Output of a DFT surrogate for real and hypothetical materials:

ML-r2SCAN+U and HSE06 run on triclinic Mg2VAsO6 (P1) finished: largest longitudinal component of the piezoelectric stress tensor in any direction = 1.53 C/m²